Output of a DFT surrogate for real and hypothetical materials (not calculations).

At the ML-r2SCAN+SOC level, GeS2 (Ibam) shows a valence-band spin-splitting coefficient α of 0.0000 eV Å.

According to ML-r2SCAN+SOC, the rubidium indium arsenide Rb3InAs2 (Cmce) has a valence-band spin-splitting coefficient α of 0.0000 eV Å.

According to ML-r2SCAN+SOC, ordered Rb0.5K0.5CdP (P-3m1) has a valence-band spin-splitting coefficient α of 0.0000 eV Å.

At the ML-r2SCAN+SOC level, Rb4Na8Sn3O9 (R3) shows a valence-band spin-splitting coefficient α of 0.0717 eV Å.

According to ML-r2SCAN+SOC, the rubidium calcium oxide Rb6Ca2O5 (C2/m) has a valence-band spin-splitting coefficient α of 0.0000 eV Å.

At the ML-r2SCAN+SOC level, GaSiAs (Cmc2_1) shows a valence-band spin-splitting coefficient α of 0.1029 eV Å.

At the ML-r2SCAN+SOC level, CsIn(SO4)2 (P-3) shows a valence-band spin-splitting coefficient α of 0.0000 eV Å.

According to ML-r2SCAN+SOC, Ca2Cd4S3O3 (P1) has a valence-band spin-splitting coefficient α of 0.1023 eV Å.

According to ML-r2SCAN+SOC, the lithium magnesium protactinium selenide LiMgPaSe4 (Imma) has a valence-band spin-splitting coefficient α of 0.0000 eV Å.

According to ML-r2SCAN+SOC, LaScGeO5 (C2/c) has a valence-band spin-splitting coefficient α of 0.0000 eV Å.

According to ML-r2SCAN+SOC, the strontium aluminum sulfide SrAl4S7 (P-3m1) has a valence-band spin-splitting coefficient α of 0.0000 eV Å.

According to ML-r2SCAN+SOC, LiTl2IBr4Cl2 (P-1) has a valence-band spin-splitting coefficient α of 0.0000 eV Å.

At the ML-r2SCAN+SOC level, the strontium calcium scandium antimonide Sr2CaScSb3 (Fm-3) shows a valence-band spin-splitting coefficient α of 0.0000 eV Å.

At the ML-r2SCAN+SOC level, C10H11ClO2 (P-1) shows a valence-band spin-splitting coefficient α of 0.0000 eV Å.

According to ML-r2SCAN+SOC, Cs2SnI4Cl2 (C2/m) has a valence-band spin-splitting coefficient α of 0.0000 eV Å.

According to ML-r2SCAN+SOC, the lanthanum scandium sulfide La3ScS6 (Cmc2_1) has a valence-band spin-splitting coefficient α of 0.0677 eV Å.

According to ML-r2SCAN+SOC, Ca5Rh2O8 (I4/mmm) has a valence-band spin-splitting coefficient α of 0.0000 eV Å.

At the ML-r2SCAN+SOC level, the sodium bismuth indium telluride Na2BiInTe4 (Imm2) shows a valence-band spin-splitting coefficient α of 0.5574 eV Å.

At the ML-r2SCAN+SOC level, the potassium copper titanium selenide KCu3TiSe4 (P2_1/m) shows a valence-band spin-splitting coefficient α of 0.0000 eV Å.

According to ML-r2SCAN+SOC, ordered LaScZn0.5Cd0.5S4 (P-1) has a valence-band spin-splitting coefficient α of 0.0000 eV Å.

According to ML-r2SCAN+SOC, CsBaOP2 (Cmcm) has a valence-band spin-splitting coefficient α of 0.0000 eV Å.

At the ML-r2SCAN+SOC level, CsRbCO3 (Cm) shows a valence-band spin-splitting coefficient α of 0.0685 eV Å.

At the ML-r2SCAN+SOC level, LaAlSeO6 (P-31c) shows a valence-band spin-splitting coefficient α of 0.0000 eV Å.

According to ML-r2SCAN+SOC, CdPbGeO5 (C2/c) has a valence-band spin-splitting coefficient α of 0.0000 eV Å.